Surrogate-model predictions

{"compound": "diamond-cubic germanium", "space_group": "No. 227", "system": "pair made of a vanadium interstitial and carbon at a substitutional site", "method": "ML-predicted HSE06", "remark": "shallow levels aren't counted", "(1+/0) thermodynamic transition level below the conduction band edge [eV]": 0.26}
{"compound": "4H-SiC", "space_group": "P63mc", "system": "Pd on Si's site next to a vacancy of C", "method": "ML-HSE06", "remark": "shallow levels aren't counted", "(0/1-) thermodynamic transition level below the conduction band edge [eV]": 0.99}
{"compound": "sinoite (disilicon dinitride oxide)", "system": "Co_{i}–Zr_{Si}", "method": "ML-HSE06", "remark": "shallow levels aren't counted", "(0/1-) thermodynamic transition level below the conduction band edge [eV]": 1.94}
{"compound": "alpha-aluminium oxide", "system": "Fe_{i}–Cl_{i}", "method": "surrogate HSE06", "remark": "shallow levels aren't counted", "(3+/2+) thermodynamic transition level below the conduction band edge [eV]": 5.84}
{"compound": "wurtzite aluminum nitride", "system": "Mn_{i}–C_{N}", "method": "surrogate HSE06", "remark": "shallow levels aren't counted", "(1+/0) thermodynamic transition level below the conduction band edge [eV]": 2.7}
{"compound": "quartz (silicon dioxide)", "space_group": "No. 154", "system": "Te_{O}–C_{O}", "method": "ML-estimated HSE06", "remark": "shallow levels aren't counted", "(1-/2-) thermodynamic transition level below the conduction band edge [eV]": 2.23}
{"compound": "rock-salt magnesia", "system": "F_{O}–Ag_{Mg}", "method": "ML-estimated HSE06", "remark": "shallow levels aren't counted", "(2+/1+) thermodynamic transition level below the conduction band edge [eV]": 6.39}
{"compound": "monoclinic ZrO2", "space_group": "P21/c", "system": "Hf on Zr's site next to In on Zr's site", "method": "surrogate HSE06", "remark": "shallow levels aren't counted", "(0/1-) thermodynamic transition level below the conduction band edge [eV]": 4.64}